Surrogate-model predictions

* monoclinic hafnium oxide, Te_O–Be_i: estimated hybrid DFT (HSE06) pairing energy (> 0 is attractive) for Fermi level at the host's own trapped hole's level -2.54 eV
* zinc-blende indium phosphide (F-43m, cubic), Ga_P–Ti_In: estimated hybrid DFT (HSE06) (remark: shallow levels aren't counted) transition level ε(1+/0) measured from the VBM 0.52 eV
* 2H-tungsten diselenide, Li_W–O_Se: ML-hybrid DFT (HSE06) pairing energy (> 0 is attractive) for Li_W^{1-} + O_Se^{0} ⇌ (Li_W-O_Se)^{1-} 0.86 eV
* zinc-blende GaAs (F-43m), Be on Ga's site next to interstitial Cu: ML-predicted hybrid DFT (HSE06) pairing energy (> 0 is attractive) for Fermi energy at the valence band edge 0.53 eV
* β-Ga2O3 (C2/m), B on Ga's site next to N on O's site: ML-hybrid DFT (HSE06) (remark: shallow levels aren't counted) transition level ε(5+/4+) measured down from the CBM 3.3 eV
* wurtzite aluminum nitride (P63mc, hexagonal), Zn_Al–Mn_i: ML-predicted hybrid DFT (HSE06) (remark: shallow levels aren't counted) transition level ε(0/1-) measured from the VBM 3.97 eV
* calcium fluoride (Fm-3m, cubic), Ge hopping between interstitial positions, fluorite-type, 2+ charge state: estimated DFT (r2SCAN) migration barrier 1.77 eV
* wurtzite ZnO (P63mc), Cu on Zn's site next to interstitial F: ML-estimated hybrid DFT (HSE06) pairing energy (> 0 is attractive) for Cu_Zn^{0} + F_i^{1+} ⇌ (Cu_Zn-F_i)^{1+} 0.39 eV
* gallium nitride (P63mc, hexagonal), Ti hopping between interstitial positions, wurtzite, 1+ charge state: estimated DFT (r2SCAN) migration barrier 1.78 eV
* 4H-silicon carbide (P63mc, hexagonal), As_Si–Re_C: ML-estimated hybrid DFT (HSE06) (remark: shallow levels aren't counted) transition level ε(1+/0) measured from the VBM 2.43 eV
* gallium phosphide (F-43m, cubic), Ru hopping between interstitial positions, zinc-blende, 4+ charge state: ML-hybrid DFT (HSE06) migration barrier 1.92 eV
* β-silicon nitride, Mg_Si–Se_N: estimated hybrid DFT (HSE06) pairing energy (> 0 is attractive) for neutral pair from neutral constituents 5.7 eV
* α-quartz silica, N_O–Cu_i: estimated hybrid DFT (HSE06) pairing energy (> 0 is attractive) for N_O^{1-} + Cu_i^{1-} ⇌ (N_O-Cu_i)^{2-} -0.25 eV
* HZO (Pc, monoclinic), Y_Hf–Cr_i, ordered alloy: ML-hybrid DFT (HSE06) (remark: shallow levels aren't counted) transition level ε(1+/0) measured from the VBM 3.06 eV
* zinc-blende AlAs (F-43m), Sr on Al's site next to Ta on Al's site: estimated hybrid DFT (HSE06) pairing energy (> 0 is attractive) for neutral pair from neutral constituents 1.37 eV
* cadmium telluride (F-43m, cubic), C hopping between interstitial positions, zinc-blende, 2+ charge state: ML-estimated hybrid DFT (HSE06) migration barrier 0.95 eV
* α-quartz germanium dioxide (P3121, trigonal), C_O–Ge_O: surrogate hybrid DFT (HSE06) (remark: shallow levels aren't counted) transition level ε(1+/0) measured from the VBM 3.03 eV
* antiferrodistortive strontium titanate, Cu_Ti–Zr_Ti: ML-estimated hybrid DFT (HSE06) pairing energy (> 0 is attractive) for neutral pair from neutral constituents 0.02 eV
* 2H-molybdenum disulfide (P63/mmc, hexagonal), K_Mo–P_S: ML-hybrid DFT (HSE06) (remark: shallow levels aren't counted) transition level ε(2+/1+) measured from the VBM 0 eV
* cuprous oxide (Pn-3m, cubic), Fe hopping between interstitial positions, cuprite, 3+ charge state: surrogate hybrid DFT (HSE06) migration barrier 0.41 eV
* magnesium oxide (Fm-3m, cubic), migration of the Ge_Mg–v_Mg pair, rock-salt, neutral charge state: ML-DFT (r2SCAN) migration barrier 2.65 eV
* bixbyite In2O3 (Ia-3), C on O's site next to La on In's site: ML-predicted hybrid DFT (HSE06) pairing energy (> 0 is attractive) for Fermi level at the host's own trapped hole's level -0.04 eV
* anatase titanium dioxide, As_O–W_Ti: ML-predicted hybrid DFT (HSE06) (remark: shallow levels aren't counted) transition level ε(1+/0) measured from the VBM 3.37 eV
* diamond cubic silicon (Fd-3m, cubic), Cr_i–Cr_i: ML-hybrid DFT (HSE06) (remark: shallow levels aren't counted) transition level ε(1+/0) measured from the VBM 0.99 eV
* carbon (Fd-3m, cubic), Si_C–Cr_i: surrogate hybrid DFT (HSE06) pairing energy (> 0 is attractive) for Si_C^{0} + Cr_i^{0} ⇌ (Si_C-Cr_i)^{0} 0.79 eV
* alumina (R-3c, rhombohedral), Mo hopping between interstitial positions, corundum, 6+ charge state: estimated DFT (r2SCAN) migration barrier 4.2 eV
* lanthanum oxide (P-3m1, trigonal), migration of the Br_O–v_O pair, hexagonal, 1+ charge state: ML-DFT (r2SCAN) migration barrier 2.65 eV
* h-boron nitride, Co_i–Mn_i: ML-estimated hybrid DFT (HSE06) pairing energy (> 0 is attractive) for Fermi energy at mid-gap -0.38 eV
* monoclinic zirconia, Sc_Zr–N_i: ML-estimated hybrid DFT (HSE06) pairing energy (> 0 is attractive) for neutral pair from neutral constituents 2.48 eV
* disilicon dinitride oxide (Cmc21, orthorhombic), C hopping between interstitial positions, orthorhombic, neutral charge state: ML-DFT (r2SCAN) migration barrier 1.95 eV
* cubic scandium oxide (Ia-3, cubic), Ga_O–N_i: ML-predicted hybrid DFT (HSE06) pairing energy (> 0 is attractive) for Ga_O^{1+} + N_i^{1-} ⇌ (Ga_O-N_i)^{0} 2.55 eV